{"formula": "scandium antimonide (ScSb)", "sg": "P6₃mc", "case": "(112̄0) surface, from the bulk band edges", "xc": "ML-HSE06 hybrid DFT", "electron affinity χ [eV]": 3.68}
{"formula": "Ag2CdGeTe4", "sg": "Cm", "case": "(010) surface, from the bulk band edges", "xc": "ML-r2SCAN+rVV10", "electron affinity χ [eV]": 5.13}
{"formula": "cesium copper zinc fluoride (CsCuZnF₆)", "sg": "P312", "case": "(112̄0) surface, from the bulk band edges", "xc": "ML-r2SCAN meta-GGA", "electron affinity χ [eV]": 6.32}
{"formula": "lanthanum copper magnesium sulfide (LaCuMgS₃)", "sg": "P2₁/m", "case": "(100) surface, from the bulk band edges", "xc": "ML-r2SCAN meta-GGA", "electron affinity χ [eV]": 4.34}
{"formula": "BaZrSeS2", "sg": "Pnma", "case": "(001) surface, from the bulk band edges", "xc": "ML-r2SCAN+rVV10", "electron affinity χ [eV]": 4.90}
{"formula": "cesium uranium oxide (Cs₂UO₄)", "sg": "Pnma", "case": "(101) surface, from the bulk band edges", "xc": "ML-HSE06 hybrid DFT", "electron affinity χ [eV]": 1.43}
{"formula": "cesium scandium molybdenum oxide (CsScMo₂O₈)", "sg": "P3̄m1", "case": "(101̄2) surface, from the bulk band edges", "xc": "ML-HSE06 hybrid DFT", "electron affinity χ [eV]": 3.56}
{"formula": "Cu₂BeGeSe₄", "sg": "I4̄", "case": "(103) surface, from the bulk band edges", "xc": "ML-r2SCAN meta-GGA", "electron affinity χ [eV]": 4.68}